# Neural-network predictions (not calculations)

With ML-r2SCAN+rVV10 with HSE06 band edges, we obtain for a hydrogen interstitial defect in HgCuSeBr [Pmma] (remark: further charges may be stable) a (0/-) level's depth below the conduction band minimum of 0.77 eV.
With ML-r2SCAN with HSE06 band edges, we obtain for the nitrogen self-interstitial in Ti2RbN3 [Cmc2_1] (remark: further charges may be stable) a (0/-) level's depth below the conduction band minimum of 1.05 eV.
Calculations on lithium replacing barium in Ba2Si [Pnma] with ML-r2SCAN with HSE06 band edges (remark: further charges may be stable) yield a (0/-) level's depth below the conduction band minimum of 0.29 eV.
With ML-DD-RSH-CAM, we obtain for a silver vacancy in AgSrSbTe3 [P2_1/m] (remark: further charges may be stable) a (0/-) level's depth below the conduction band minimum of 1.22 eV.
Calculations on antisite sodium on the zinc sublattice in InZn2NaO4 [I-42m] with ML-r2SCAN with HSE06 band edges (remark: further charges may be stable) yield a (0/-) level's depth below the conduction band minimum of 1.73 eV.
Calculations on the oxygen self-interstitial in RhLi3O4 [C2/m] with ML-DD-RSH-CAM (remark: further charges may be stable) yield a (0/-) level's depth below the conduction band minimum of 0.93 eV.
With ML-r2SCAN+rVV10 with HSE06 band edges, we obtain for P vacancy in Sr3In2Si3P7 [C2/c] (remark: further charges may be stable) a (0/-) level's depth below the conduction band minimum of 0.40 eV.
With ML-HSE06, we obtain for sulfur replacing fluorine in AlF3 [Cmcm] (remark: further charges may be stable) a (0/-) level's depth below the conduction band minimum of 3.84 eV.
With ML-r2SCAN+rVV10 with HSE06 band edges, we obtain for N on Te's site in SnTe2 [Pa-3] (remark: further charges may be stable) a (0/-) level's depth below the conduction band minimum of 0.47 eV.
With ML-r2SCAN with HSE06 band edges, we obtain for arsenic replacing sulfur in shandite SnInCo3S2 (remark: further charges may be stable) a (0/-) level's depth below the conduction band minimum of 0.65 eV.
Calculations on sulfur replacing fluorine in Cu3Si3Ag2P2F30 [R-3m] with ML-HSE06 (remark: further charges may be stable) yield a (0/-) level's depth below the conduction band minimum of 0.80 eV.
Calculations on potassium replacing barium in Ca5BaTe6 [C2/m] with ML-DD-RSH-CAM (remark: further charges may be stable) yield a (0/-) level's depth below the conduction band minimum of 2.29 eV.
Calculations on cobalt replacing aluminum in AlInTeSe [R3m] with ML-r2SCAN with HSE06 band edges (remark: further charges may be stable) yield a (0/-) level's depth below the conduction band minimum of 1.20 eV.
Calculations on S on Sb's site in Gd2Co3Sb3Te3S9 [Pnma] with ML-r2SCAN+rVV10 with HSE06 band edges (remark: further charges may be stable) yield a (0/-) level's depth below the conduction band minimum of 0.81 eV.
Calculations on cobalt replacing aluminum in AlCa3P3 [Pnma] with ML-r2SCAN with HSE06 band edges (remark: further charges may be stable) yield a (0/-) level's depth below the conduction band minimum of 1.12 eV.
With ML-HSE06, we obtain for a hydrogen interstitial defect in TaNaRb2Se4 [Fddd] (remark: further charges may be stable) a (0/-) level's depth below the conduction band minimum of 1.16 eV.
Calculations on tellurium replacing arsenic in SiAs [C2/m] with ML-r2SCAN+rVV10 with HSE06 band edges (remark: further charges may be stable) yield a (0/-) level's depth below the conduction band minimum of 0.15 eV.
Calculations on lithium replacing germanium in BeAg2GeSe4 [I-4] with ML-HSE06 (remark: further charges may be stable) yield a (0/-) level's depth below the conduction band minimum of 1.16 eV.
With ML-r2SCAN with HSE06 band edges, we obtain for Si vacancy in Mg4Si7As6 [P43212] (remark: further charges may be stable) a (0/-) level's depth below the conduction band minimum of 0.57 eV.
Calculations on gallium replacing tin in MoSnMg2As4 [I-4] with ML-HSE06 (remark: further charges may be stable) yield a (0/-) level's depth below the conduction band minimum of 1.15 eV.
Calculations on Pd on Be's site in K2Sc2Be3Te7 [P1] with ML-r2SCAN with HSE06 band edges (remark: further charges may be stable) yield a (0/-) level's depth below the conduction band minimum of 0.92 eV.
With ML-r2SCAN with HSE06 band edges, we obtain for Li on Zn's site in CdZn4Se5 [R3m] (remark: further charges may be stable) a (0/-) level's depth below the conduction band minimum of 1.85 eV.
Calculations on chromium replacing tungsten in WYN3 [C2/c] with ML-r2SCAN with HSE06 band edges (remark: further charges may be stable) yield a (0/-) level's depth below the conduction band minimum of 1.23 eV.
Calculations on Nb on Al's site in AlNbO4 [C2/c] with ML-r2SCAN with HSE06 band edges (remark: further charges may be stable) yield a (0/-) level's depth below the conduction band minimum of 0.57 eV.
Calculations on nitrogen replacing oxygen in MgCO3 [R-3c] with ML-HSE06 (remark: further charges may be stable) yield a (0/-) level's depth below the conduction band minimum of 3.75 eV.
With ML-HSE06, we obtain for magnesium replacing gallium in GaInP2 [I-42d] (remark: further charges may be stable) a (0/-) level's depth below the conduction band minimum of 1.91 eV.
Calculations on oxygen replacing phosphorus in IrP3 [Im-3] with ML-HSE06 (remark: further charges may be stable) yield a (0/-) level's depth below the conduction band minimum of 0.59 eV.
Calculations on nitrogen replacing oxygen in WSc2O6 [P2_12_12_1] with ML-r2SCAN with HSE06 band edges (remark: further charges may be stable) yield a (0/-) level's depth below the conduction band minimum of 2.84 eV.
With ML-HSE06, we obtain for Se on I's site in ZrI2 [P21/m] (remark: further charges may be stable) a (0/-) level's depth below the conduction band minimum of 0.06 eV.
Calculations on antisite tin on the indium sublattice in SnInLiTe4 [I-4] with ML-r2SCAN+rVV10 with HSE06 band edges (remark: further charges may be stable) yield a (0/-) level's depth below the conduction band minimum of 0.46 eV.
Calculations on manganese replacing strontium in SrS [Fm-3m] with ML-r2SCAN+rVV10 with HSE06 band edges (remark: further charges may be stable) yield a (0/-) level's depth below the conduction band minimum of 0.23 eV.
With ML-r2SCAN with HSE06 band edges, we obtain for nitrogen replacing oxygen in SeO2 [P2_12_12_1] (remark: further charges may be stable) a (0/-) level's depth below the conduction band minimum of 2.99 eV.